Machine-learning estimates, not calculations

## P-3m1 Sm2O2Se(01-11) on Cmce BaSiN2(010)
ML-r2SCAN+rVV10 results
work of separation (WoS): 0.4 J m-2

## Nb3Si2(100) covered by Ti5Si4(001)
ML-r2SCAN+rVV10 results
work of separation (WoS): 4.6 J m-2

## K2Se3(100) covered by Au(111)
ML-r2SCAN+rVV10 results
remark: this method failed a lab check: work of separation
work of separation (WoS): 0.8 J m-2

## Ta2O5(100) covered by Hf2Ge(112)
ML-r2SCAN+rVV10 results
remark: this method failed a lab check: work of separation
work of separation (WoS): 2.2 J m-2

## CoSi2(111) covered by Ag(100)
ML-r2SCAN+rVV10 results
work of separation (WoS): 2.2 J m-2

## LiNbO2(0001) covered by ZnGa2O4(111)
ML-r2SCAN+rVV10 results
work of separation (WoS): 2.9 J m-2

## MgSe2(100) covered by MnGa(001)
ML-r2SCAN+rVV10 results
remark: this method failed a lab check: work of separation
work of separation (WoS): 2.3 J m-2

## rhombohedral InSe(0001) covered by MgAl2C2(0001)
ML-r2SCAN+rVV10 results
work of separation (WoS): 0.4 J m-2

## WSi2(101) covered by Gd2BiO2(101)
ML-r2SCAN+rVV10 results
work of separation (WoS): 1.7 J m-2

## Pm-3m TmTl(110) on P-3m1 SiTe2(0001)
ML-r2SCAN+rVV10 results
work of separation (WoS): 1.6 J m-2

## FeNi3(111) covered by Mg(0001)
ML-r2SCAN+rVV10 results
work of separation (WoS): 2.7 J m-2

## Mo3Ge(110) covered by Co2MnSi(110)
ML-r2SCAN+rVV10 results
work of separation (WoS): 4.4 J m-2